According to ML-DFT (r2SCAN), Pt12Ti2ZrMg2Y3La4 (space group P-6m2, hexagonal) has a volume-normalized absorption cross section of a small nanosphere in water (700–1350 nm) of 5.5 μm²/μm³.

At the ML-DFT (r2SCAN) level, Bi7Li6Te14 (space group P-3m1, trigonal) shows a volume-normalized absorption cross section of a small nanosphere in water (700–1350 nm) of 1.7 μm²/μm³.

According to ML-r2SCAN+rVV10, CuTiS (space group R-3m) has a volume-normalized absorption cross section of a small nanosphere in water (700–1350 nm) of 6.3 μm²/μm³.

According to ML-DFT (r2SCAN), Ca2Rh2In3Sn (space group Cm) has a volume-normalized absorption cross section of a small nanosphere in water (700–1350 nm) of 6.7 μm²/μm³.

At the ML-r2SCAN+rVV10 level, NaYSr2O (space group P4/mmm, tetragonal) shows a volume-normalized absorption cross section of a small nanosphere in water (700–1350 nm) of 11 μm²/μm³.

At the ML-DFT (r2SCAN) level, Mg4Cu2TaZr (space group P4mm, tetragonal) shows a volume-normalized absorption cross section of a small nanosphere in water (700–1350 nm) of 5.3 μm²/μm³.

According to ML-r2SCAN+rVV10, Ca3InBi2C (space group Immm) has a volume-normalized absorption cross section of a small nanosphere in water (700–1350 nm) of 8.1 μm²/μm³.

According to ML-DFT (r2SCAN), Pd5HfTi4 (space group P4/mmm, tetragonal) has a volume-normalized absorption cross section of a small nanosphere in water (700–1350 nm) of 5.1 μm²/μm³.

According to ML-DFT (r2SCAN), MgPt2Ge2 (space group Cmcm) has a volume-normalized absorption cross section of a small nanosphere in water (700–1350 nm) of 5.2 μm²/μm³.

According to ML-DFT (r2SCAN), Zn2Ta3Cu (space group Fmm2, orthorhombic) has a volume-normalized absorption cross section of a small nanosphere in water (700–1350 nm) of 4.8 μm²/μm³.

According to ML-DFT (r2SCAN), GaIr4Sr3 (space group P4/mmm, tetragonal) has a volume-normalized absorption cross section of a small nanosphere in water (700–1350 nm) of 5.3 μm²/μm³.

According to ML-DFT (r2SCAN), YSc6Zn6FeCu (space group Cm) has a volume-normalized absorption cross section of a small nanosphere in water (700–1350 nm) of 6.1 μm²/μm³.

According to ML-DFT (r2SCAN), Ru4Ni16NbTa3 (space group F-43m, cubic) has a volume-normalized absorption cross section of a small nanosphere in water (700–1350 nm) of 3.2 μm²/μm³.

At the ML-DFT (r2SCAN) level, Au7ZnMg2 (space group I4/mmm) shows a volume-normalized absorption cross section of a small nanosphere in water (700–1350 nm) of 1.7 μm²/μm³.

According to ML-DFT (r2SCAN), Au3LaSi2 (space group P6/mmm, hexagonal) has a volume-normalized absorption cross section of a small nanosphere in water (700–1350 nm) of 6.1 μm²/μm³.

According to ML-DFT (r2SCAN), Zn2InNi2PRu (space group P-62m, hexagonal) has a volume-normalized absorption cross section of a small nanosphere in water (700–1350 nm) of 5.6 μm²/μm³.